1. ScNi8In3 (space group P3m1): ML-r2SCAN estimated VBM–CBM gap 0.00 eV
2. Ag5BiSe4S2 (space group P1): ML-r2SCAN+rVV10 estimated VBM–CBM gap 0.00 eV
3. IrPt3Si2 (space group P4/m): ML-r2SCAN estimated VBM–CBM gap 0.00 eV
4. Pd2SiAs3 (space group P-31m): ML-r2SCAN+rVV10 estimated VBM–CBM gap 0.00 eV
5. CaIn2Si17C18 (space group P-1): ML-r2SCANh estimated VBM–CBM gap 1.60 eV
6. Ti2SnSiTe4 (space group Fmm2): ML-r2SCAN+rVV10 estimated VBM–CBM gap 0.00 eV
7. In7GeV8O28 (space group P1): ML-r2SCAN+U estimated VBM–CBM gap 0.67 eV
8. MnS2O5 (space group I-4m2): ML-r2SCAN+U estimated VBM–CBM gap 4.13 eV
9. Na3ThUTl3Se8 (space group P2/c): ML-r2SCAN+rVV10 estimated VBM–CBM gap 0.63 eV
10. Li2TiGaFeRu3 (space group P4/mmm): ML-r2SCAN estimated VBM–CBM gap 0.00 eV
11. Sr6CuGa (space group Cmmm): ML-r2SCAN estimated VBM–CBM gap 0.00 eV
12. BaMgMnN2 (space group P4/nmm): ML-r2SCAN estimated VBM–CBM gap 0.00 eV
13. Ca3RhC4 (space group Immm): ML-r2SCAN estimated VBM–CBM gap 0.00 eV
14. Ba2Sr2CuNi8AgP6 (space group P-4m2): ML-r2SCAN estimated VBM–CBM gap 0.00 eV
15. RbYMn3CdIn6I18 (space group P312): ML-r2SCAN+U+rVV10 estimated VBM–CBM gap 2.14 eV
16. Zr2ON2 (space group Fddd): ML-r2SCAN estimated VBM–CBM gap 1.75 eV
17. SbPbAu6 (space group Pm-3m): ML-PBEsol estimated VBM–CBM gap 0.00 eV
18. SrMgRhAg (space group R3m): ML-r2SCAN estimated VBM–CBM gap 0.00 eV
19. Mo3Mn8Ir (space group P21/m): ML-r2SCAN estimated VBM–CBM gap 0.00 eV
20. Zn31GeO16Te16 (space group C2): ML-r2SCANh estimated VBM–CBM gap 1.08 eV
21. Y2B3Hf2 (space group Cmmm): ML-r2SCAN estimated VBM–CBM gap 0.00 eV
22. Ca3Co (space group Cmcm): ML-r2SCAN estimated VBM–CBM gap 0.00 eV
23. Mg9Zr2CuTe3O23 (space group P-4m2): ML-r2SCAN estimated VBM–CBM gap 1.17 eV
24. HgBiSb (space group P21/m): ML-r2SCAN+rVV10 estimated VBM–CBM gap 0.00 eV
25. Ag11PtBr2F17 (space group F-43m): ML-r2SCAN estimated VBM–CBM gap 0.00 eV
26. Ca2FeC4 (space group Ibam): ML-r2SCAN estimated VBM–CBM gap 0.24 eV
27. CsAuP2S7 (space group C2/c): ML-r2SCAN+rVV10 estimated VBM–CBM gap 1.55 eV
28. HfNbIrRhF16 (space group P1): ML-r2SCAN+rVV10 estimated VBM–CBM gap 0.65 eV
29. Cs3Sn5La4 (space group I-4m2): ML-r2SCAN estimated VBM–CBM gap 0.00 eV
30. MnAg5Zn6 (space group Immm): ML-r2SCAN estimated VBM–CBM gap 0.00 eV
31. ZnMnVN3 (space group C2221): ML-r2SCAN estimated VBM–CBM gap 0.64 eV
32. BaPo2RuF14 (space group C2/c): ML-r2SCAN estimated VBM–CBM gap 1.02 eV